1. Ta4S5Cr4 (#12): ML-r²SCAN ρ 8.72 g/cm³
2. Cu2CdGeSe2S2 (#42), P incorporated on the S sublattice, in the growth environment that most promotes this defect: ML-r2SCAN with HSE06 band edges (remark: further charges may be stable) E_f(q = +1, E_F = E_VBM) 1.67 eV
3. intermetallic VNi5 (#216): ML-r²SCAN interband imaginary permittivity ε″ at 1.25 eV 63
4. Cmmm BiTi8O7(010) on Fm-3m BaSe(100), fit 2: ML-r2SCAN+rVV10 interface dipole potential step ΔV 0.66 eV
5. CuTa2(As2O7)3 (#14), neutral As monovacancy, arsenic-rich environment: ML-r²SCAN formation energy before geometry optimization 12.9 eV
6. intermetallic GaPt5Cu2 (#139): ML-r²SCAN volume scaling exponent of the magnetic moment 2.98
7. Ni3BiN (nickel bismuth nitride) (#63): ML-r2SCAN+rVV10 density of states at the Fermi level 0.538 per eV per atom
8. Ba8Nb4Ga6Si3O33 (#2): ML-r²SCAN vibrational free energy at 50 K 67.3 meV per atom